All results below come from a machine-learned surrogate that estimates what the named method would give; none is a calculation or measurement. Some random noise has been added.

Evaluating the energy of segregation (dopant at the optimal interface site minus dopant in the semiconductor) for a single Fe interstitial located at the Ge(100)/Hf3Rh5 (relaxed from COD 1523697) boundary (remark: an idealized interface) with estimated r²SCAN gives -2.54 eV.
The entry for the PdSi/Ge(100) heterointerface hosting one Ag atom in an interstitial position (remark: an idealized interface) records the estimated r²SCAN interfacial dopant segregation energy as about -2.35 eV.
Estimated segregation energy for the Co_i defect at the plane of contact between Ti5Ge3 (Mn5Si3 type) and Ge(100) (remark: an idealized interface) (estimated r²SCAN): -2.7 eV.
Question: For the ScPd3/Si(111) interface with a single S atom replacing Si (remark: an idealized interface), what is the minimum segregation energy (interface minus semiconductor interior, at the most favourable site) in estimated r²SCAN? Answer: -2.1 eV.
For the Ga-on-Si substitution in the interfacial region of V3Ir/Si(100) (remark: an idealized interface), the solute segregation energy (energy with the dopant at its preferred interface site less that with it in the semiconductor) expected from estimated r²SCAN is -0.92 eV.
Based on estimated r²SCAN, the dopant segregation energy (positive if the dopant prefers the semiconductor interior to every interface site) for substitutional B at the SiGe(100) face beneath a layer of Sb (arsenic type) (remark: an idealized interface) is estimated at about -0.4 eV.
Within the estimated r²SCAN approximation, the dopant segregation energy (positive if the dopant prefers the semiconductor interior to every interface site) for the In-on-Si substitution at the boundary between SiGe(100) and a film of VSi2 (remark: an idealized interface) takes the value -0.7 eV.
In estimated r²SCAN, the solute segregation energy (energy with the dopant at its preferred interface site less that with it in the semiconductor) associated with the B_Si substitutional defect at the buried interface of Co (hcp)-covered Si(100) (remark: an idealized interface) is -1.6 eV.
With the estimated r²SCAN functional, the dopant segregation energy for Be on a host lattice site sitting between the NbCr2 (relaxed from COD 1524739) film and the Si(100) surface (remark: an idealized interface) works out to about -1.7 eV.
Evaluating the bulk-to-interface transfer energy (dopant energy at the best interface site minus that in the semiconductor) for interstitial C at the boundary between Si(110) and a film of EuSi2 (ThSi2 type) (remark: an idealized interface) with estimated r²SCAN gives -3.0 eV.
For reference, the estimated r²SCAN best-site segregation energy (interface minus semiconductor interior) for S on a host lattice site at the interface of RhSi on Si(110) (remark: an idealized interface) is -1.77 eV.
At the estimated r²SCAN level, the segregation energy (best interface site versus semiconductor bulk, negative values favour pile-up) for one Co atom in an interstitial position sitting between the amorphous La0.8Si0.2O1.6 film and the Si(100) surface (remark: an idealized interface; a learned potential made the glass) is -0.3 eV.
The estimated r²SCAN solute segregation energy (energy with the dopant at its preferred interface site less that with it in the semiconductor) for As at a site normally held by Si at the Si(111) face beneath a layer of YGe (remark: an idealized interface) is -1.2 eV.
